Surrogate-model predictions for real and hypothetical materials (not first-principles results)

When TiAsPSe6 (Pbcm, orthorhombic) is calculated with ML-GW (G₀W₀@r2SCAN), the predicted band gap is 1.70 eV.

We ran ML-HSE06 on SmTiO2N (P21) (remark: 4f levels left out) and found that its predicted band gap is 2.86 eV.

We ran ML-HSE06 on K2TlSbCl6 (R3) and found that its predicted band gap is 3.56 eV.

We ran ML-HSE06 on NdPt3B (P4mm, tetragonal) (remark: 4f levels left out) and found that its predicted band gap is 0.00 eV.

When Ca2PtO4 (Pbca, orthorhombic) is calculated with ML-HSE06, the predicted band gap is 2.54 eV.

When RbAs4O6I (P6/mmm, hexagonal) is calculated with ML-HSE06, the predicted band gap is 3.78 eV.

We ran ML-G0W0 with spin-orbit coupling on ordered Na2AgAs0.5P0.5 (Amm2, orthorhombic) and found that its predicted band gap is 1.42 eV.

We ran an ML model of an optimally tuned hybrid with spin-orbit coupling on V2Fe4O9 (P-3c1, trigonal) and found that its predicted band gap is 1.42 eV.

When Ti6In2O (C2/m, monoclinic) is calculated with ML-HSE06, the predicted band gap is 0.00 eV.

We ran ML-G0W0 with spin-orbit coupling on K2Li4Be3Br4Cl8 (P-42c, tetragonal) and found that its predicted band gap is 8.10 eV.

We ran ML-HSE06 on CuGeTe2 (I-42d, tetragonal) and found that its predicted band gap is 0.00 eV.

We ran ML-HSE06 on Li8HoTiNi2O12 (Cmc21, orthorhombic) (remark: 4f levels left out) and found that its predicted band gap is 2.04 eV.

When RbKPbBr6 (P312) is calculated with ML-HSE06, the predicted band gap is 2.02 eV.

We ran ML-HSE06 on BaLaMgAsO6 (C2, monoclinic) and found that its predicted band gap is 4.81 eV.

We ran ML-GW (G₀W₀@r2SCAN) on Ra3Y4Cd6O15 (P21/m, monoclinic) and found that its predicted band gap is 3.06 eV.

When Ac3Mg2TcO9 (P-3m1, trigonal) is calculated with ML-HSE06, the predicted band gap is 1.22 eV.

We ran ML-HSE06 on SrLi8Be3O8 (P63mc) and found that its predicted band gap is 6.47 eV.

We ran ML-HSE06 on BiW2Se3SBr2Cl (P1) and found that its predicted band gap is 1.67 eV.

When GdSc2Nb3O9 (C2/c, monoclinic) is calculated with ML-HSE06, the predicted band gap is 2.06 eV.

When CeFeW3O12 (P-1, triclinic) is calculated with ML-HSE06, the predicted band gap is 2.05 eV.

When BiGaHfSnO8 (Imm2) is calculated with ML-HSE06, the predicted band gap is 1.81 eV.

We ran ML-HSE06 on NaMgPdO2(BO3) (Pbam, orthorhombic) and found that its predicted band gap is 2.47 eV.

When Cs2W(Te2)4 (P21/c, monoclinic) is calculated with ML-HSE06, the predicted band gap is 0.93 eV.

When CoCu2TiS4 (P-1, triclinic) is calculated with ML-HSE06, the predicted band gap is 1.02 eV.